Estimated by a model fitted to DFT

1. zinc blende ZnSe, complex formed by a Ti substitutional on Zn and a K substitutional on Zn: estimated HSE06 hybrid DFT binding energy (positive if they attract) (Fermi level at the conduction band's bottom) 0.07 eV
2. bulk 2H-tungsten(IV) sulfide (P6_3/mmc), La_{i} diffusion, charge state +3: ML-estimated r2SCAN meta-GGA migration barrier 1.58 eV
3. diamond cubic Si (Fd-3m), Te on Si's site next to interstitial Co: surrogate HSE06 hybrid DFT binding energy (positive if they attract) (Te_Si(+1) + Co_i(+1) → Te_Si–Co_i(+2)) -0.22 eV
4. 4H-carborundum, complex formed by the Fe interstitial and a Ti substitutional on Si: estimated HSE06 hybrid DFT binding energy (positive if they attract) (Ti_Si(0) + Fe_i(0) → Ti_Si–Fe_i(0)) 0.69 eV